A fitted model's guesses for real and hypothetical materials:

ML-r²SCAN run on orthorhombic Ru3Cu10CdO13 (space group Cmcm, orthorhombic) finished: E_f = -0.76 eV per atom
ML-r²SCAN+U run on YBiW2O9 (space group C2/c) finished: E_f = -2.48 eV per atom